Provenance: each value below was estimated by a machine-learned model emulating the named method, and none was calculated or measured. Some random noise has been added.

Result for the Zr_i defect at the interface that Si(001) forms with CuAl (remark: an idealized interface), ML-predicted r2SCAN level, best-site segregation energy (interface minus semiconductor interior): -2.3 eV.
In this work, the relaxed adhesion energy (work per area to split the interface, minimized over which surface keeps the impurity) for the Pd(001)-on-rock salt-type TiN(001) interface carrying 0.56 ML of Si (remark: not checked against measurements) at the ML-predicted r2SCAN level is about 0.78 J/m2.
Method: ML-predicted HSE06; property: pair dissociation energy (energy needed to split the neutral pair into isolated neutral defects); structure: the 1NN complex of Al at an interstitial site with the As_O substitutional defect in SrTiO3; value: 3.6 eV.
With ML-predicted r2SCAN+rVV10, the impurity-modified work of separation for an interface holding 10.4 atoms of H per square nanometre between Pd(111) and PtCoO2(11-20) (delafossite structure) (remark: this method has passed no lab check, and failed one on pairs that react) is 2.11 J/m².
System: SiGe containing Li occupying one Ge site and the Nb interstitial as nearest neighbours; functional: ML-predicted HSE06; pairing energy (isolated neutral defects minus neutral pair, positive if bound): about 2.8 eV.
